formula & functional & remark & hole barrier from the first layer into the second [eV] \\
\hline
interface of β-AlGaO$_3$ with β-Ga$_2$O$_3$ on a (010) β-Al$_{0.5}$In$_{0.5}$GaO$_3$ substrate & an ML model of a dielectric-dependent hybrid + spin-orbit coupling & this method failed a lab check & -0.02 \\
interface of β-Al$_{1.25}$In$_{0.5}$Ga$_{0.25}$O$_3$ with β-(Al$_x$In$_{1-x}$)$_2$O$_3$ (x = 0.75) on a (001) β-Ga$_2$O$_3$ substrate & an ML model of a dielectric-dependent hybrid + spin-orbit coupling & this method failed a lab check & 0.14 \\
interface of CaZrO$_3$ with YScO$_3$ on a (001) BaZrO$_3$ substrate & an ML model of a dielectric-dependent hybrid + spin-orbit coupling & this method failed a lab check & -0.55 \\
interface of β-Al$_{0.5}$In$_{0.25}$Ga$_{1.25}$O$_3$ with β-AlIn$_x$Ga$_{1-x}$O$_3$ (x = 0.25) on a (001) β-AlIn$_{0.25}$Ga$_{0.75}$O$_3$ substrate & an ML model of a dielectric-dependent hybrid + spin-orbit coupling & this method failed a lab check & 0.21 \\
interface of KSbO$_3$ with BaTiO$_3$ on a (001) BaZr$_{0.75}$Ti$_{0.25}$O$_3$ substrate & an ML model of a dielectric-dependent hybrid + spin-orbit coupling & this method failed a lab check & -0.38 \\
AgNbO3/LaGaO3 on LaInO3(001) & an ML model of a dielectric-dependent hybrid + spin-orbit coupling & this method failed a lab check & 0.71 \\
interface of β-(Al$_x$In$_{1-x}$)$_2$O$_3$ (x = 0.75) with β-(Al$_x$Ga$_{1-x}$)$_2$O$_3$ (x = 0.375) on a (−201) β-Al$_{0.25}$Ga$_{1.75}$O$_3$ substrate & an ML model of a dielectric-dependent hybrid + spin-orbit coupling & this method failed a lab check & 0.09 \\
interface of PbZr$_x$Ti$_{1-x}$O$_3$ (x = 0.75) with Sr$_{0.5}$Pb$_{0.5}$Zr$_{0.5}$Sn$_{0.5}$O$_3$ on a (001) BaTiO$_3$ substrate & an ML model of a dielectric-dependent hybrid + spin-orbit coupling & this method failed a lab check & 0.30 \\
interface of KNbO$_3$ with Sr$_{0.5}$Ca$_{0.5}$Hf$_{0.5}$Sn$_{0.5}$O$_3$ on a (001) NaTaO$_3$ substrate & an ML model of a dielectric-dependent hybrid + spin-orbit coupling & this method failed a lab check & 0.53 \\
interface of Sr$_x$Ca$_{1-x}$HfO$_3$ (x = 0.5) with LaLuO$_3$ on a (001) GdScO$_3$ substrate & an ML model of a dielectric-dependent hybrid + spin-orbit coupling & this method failed a lab check & -0.94 \\
interface of BiGaO$_3$ with LaAlO$_3$ on a (001) SrTiO$_3$ substrate & an ML model of a dielectric-dependent hybrid + spin-orbit coupling & this method failed a lab check & 0.96 \\
interface of LaScO$_3$ with SrHfO$_3$ on a (001) CaHfO$_3$ substrate & an ML model of a dielectric-dependent hybrid + spin-orbit coupling & this method failed a lab check & 0.54 \\
Y0.5Bi0.5ScO3/KTa0.5Nb0.5O3 on PbZr0.75Sn0.25O3(001) & an ML model of a dielectric-dependent hybrid + spin-orbit coupling & this method failed a lab check & 0.47 \\
interface of SrHfO$_3$ with LaAl$_x$In$_{1-x}$O$_3$ (x = 0.5) on a (001) K$_{0.5}$Ag$_{0.5}$Ta$_{0.75}$Sb$_{0.25}$O$_3$ substrate & an ML model of a dielectric-dependent hybrid + spin-orbit coupling & this method failed a lab check & -0.37 \\
interface of β-(Al$_x$In$_{1-x}$)$_2$O$_3$ (x = 0.75) with β-(Al$_x$Ga$_{1-x}$)$_2$O$_3$ (x = 0.75) on a (001) β-Al$_{1.25}$In$_{0.5}$Ga$_{0.25}$O$_3$ substrate & an ML model of a dielectric-dependent hybrid + spin-orbit coupling & this method failed a lab check & 0.01 \\
Ba0.5Ca0.5HfO3/PbTiO3 on BaZr0.75Ti0.25O3(001) & an ML model of a dielectric-dependent hybrid + spin-orbit coupling & this method failed a lab check & -1.45 \\
interface of CaSnO$_3$ with K$_x$Na$_{1-x}$SbO$_3$ (x = 0.5) on a (001) KNbO$_3$ substrate & an ML model of a dielectric-dependent hybrid + spin-orbit coupling & this method failed a lab check & -0.27 \\
interface of β-Al$_{0.75}$In$_{0.5}$Ga$_{0.75}$O$_3$ with β-(Al$_x$In$_{1-x}$)$_2$O$_3$ (x = 0.75) on a (001) β-Ga$_2$O$_3$ substrate & an ML model of a dielectric-dependent hybrid + spin-orbit coupling & this method failed a lab check & 0.37 \\
β-Al1.25In0.5Ga0.25O3/β-Al1.5In0.25Ga0.25O3 on β-Al1.25In0.25Ga0.5O3(−201) & an ML model of a dielectric-dependent hybrid + spin-orbit coupling & this method failed a lab check & 0.33 \\
interface of YAl$_x$Sc$_{1-x}$O$_3$ (x = 0.5) with Ba$_{0.5}$Sr$_{0.5}$Hf$_{0.75}$Sn$_{0.25}$O$_3$ on a (001) BaSnO$_3$ substrate & an ML model of a dielectric-dependent hybrid + spin-orbit coupling & this method failed a lab check & 0.57 \\
interface of NaSbO$_3$ with SrHf$_x$Ti$_{1-x}$O$_3$ (x = 0.25) on a (001) SrTiO$_3$ substrate & an ML model of a dielectric-dependent hybrid + spin-orbit coupling & this method failed a lab check & -0.89 \\
BaTiO3/LaScO3 on GdScO3(001) & an ML model of a dielectric-dependent hybrid + spin-orbit coupling & this method failed a lab check & 0.25 \\
LaAl0.25In0.75O3/PbTiO3 on SrTiO3(001) & an ML model of a dielectric-dependent hybrid + spin-orbit coupling & this method failed a lab check & -0.90 \\
KTaO3/PbZr0.75Hf0.25O3 on SrZrO3(001) & an ML model of a dielectric-dependent hybrid + spin-orbit coupling & this method failed a lab check & -0.67 \\